ML-r2SCAN gives La2NiO6Os (R-3, no. 148) an electron band mass of 3 m_0.
ML-r²SCAN+rVV10 predicts that MgS3TeZn3 (P3m1, no. 156) has an electron band mass of 0.21 m_0.
ML-r2SCAN gives AcAg7Ca7P12 (Pnma, no. 62) a shear modulus of 40 GPa.
ML-HSE06+SOC predicts that the interface of In0.5Al0.25Ga0.25As with InxAl1−xAs (x = 0.5625) on InP(110) (remark: this method failed a lab check) has a conduction band lineup (In0.5625Al0.4375As measured from In0.5Al0.25Ga0.25As) of 0.2 eV.
ML-HSE06 predicts that Mg_Y in ScTe3Y (C2/m, no. 12) (remark: further charges may be stable) has an acceptor ionization energy (0/−1) of 0.0 eV.
ML-r2SCAN gives MgHfPt2 (Fm-3m) an orientation-averaged linear expansion coefficient α(300 K) of 12 ×10⁻⁶ K⁻¹.
ML-r²SCAN+rVV10 gives C8H4CuN4NiAu4 (P42/mmc, no. 131) (at 300 K) a lattice thermal conductivity without isotope scattering of 2.1 W/m-K.
ML-r2SCAN gives N8Si2Sr3Ta2 (Pna21, no. 33) an electronic dielectric permittivity εel (r2SCAN meta-GGA) of 5.0.
ML-r2SCAN gives La7PtRh4 (Cm, no. 8) a plasma frequency ωp of 2.5 eV.
ML-r²SCAN+rVV10 gives In0.49Si0.39Zn0.12Ox glass (remark: a learned potential made the glass) a ΔEf of -2.3 eV atom⁻¹.
ML-r2SCAN gives AgCaF12Li4O (P-1, no. 2) (at 300 K) a lattice thermal conductivity without isotope scattering of 1.7 W/m-K.
ML-r2SCAN gives AlBaSi2Zn (I-4m2, no. 119) an estimated energy gap of 0.0 eV.